Output of a DFT surrogate for materials that may not exist

## ZrTiCoGe3Pb [Cmc21]
ML-r2SCAN+rVV10 results
total DOS at the Fermi energy: 0.456 per eV per atom

## orthorhombic Zn₂Mg₂Si₃Ge₃S₁₆ [Pbam, #55], T/K = 300
ML-r²SCAN results
median free path of the heat carriers: 69 nm

## hexagonal C₆H₉N₃S₃ [P6₃/m, #176]
ML-r²SCAN results
mass per unit volume: 1.53 g/cm^3

## InSiAgSe2O2 [I-4], at 300 K
ML-r²SCAN results
κ_L along c: 0.74 W m-1 K-1